A fitted model's guesses for possibly hypothetical materials:

Within ML-r2SCAN, quasi-harmonic to first order, NbMg₁₅Si₁₆O₄₈ [No. 10] is found to have an α_V/3 at 300 K (r2SCAN) of 7.1 ppm/°C. Within ML-r2SCAN+rVV10, CaKAs [No. 129] (remark: without LO-TO splitting) is found to have a highest phonon wavenumber at q = 0 (without LO–TO splitting) of 231 cm^-1. hexagonal perovskite Ba₅Nb₄O₁₅(0001) covered by rhombohedral Ba₃As₂O₈(0001) was studied in ML-r2SCAN+rVV10 (remark: this method failed a lab check), where its work of separation per unit area equals 1.07 J m-2. Co₂Fe₃TaP₆O₂₄ [No. 146] was studied in ML-r2SCAN+U, where its effective hole mass equals 6.8 m_0. Cs4SrTl8Zn3F20 [I4/mcm] was studied in ML-r²SCAN, where its effective hole mass equals 2.02 m_0. Within ML-r²SCAN, the CdHg₂Te₂Se(310) surface [No. 36] is found to have a γ_surf of 0.17 J m-2. Within ML-r2SCAN with HSE06 band edges, a Hᵢ center in MgNa₂Si₅O₁₂ clinopyroxene (at the chemical potential limit most favorable to the defect) (remark: further charges may be stable) is found to have a midgap formation energy of 1.32 eV. Within ML-r2SCAN+rVV10, orthorhombic TlI(010) covered by trigonal Co₂AlSi₂(011̄1) (remark: this method failed a lab check) is found to have a work of separation per unit area of 0.53 J m-2. cubic SrTe(100) deposited on chalcopyrite CuAlTe₂(001) was studied in ML-r2SCAN+rVV10 with HSE06 band edges, where its ΔE_v (SrTe relative to CuAlTe₂) equals 0.79 eV. Ba24Nb15MoO64 [R3m] was studied in ML-HSE, where its predicted band gap E_g equals 2.27 eV. melt-quenched amorphous C:H (19 at.% H, density 2.656 g/cm³) was studied in ML-r2SCAN+rVV10 (remark: a learned potential made the glass), where its elastic modulus equals 477 GPa. Within ML-r2SCAN+U, CrCePb₂O₆ [No. 14] is found to have an effective hole mass of 1.89 m_0.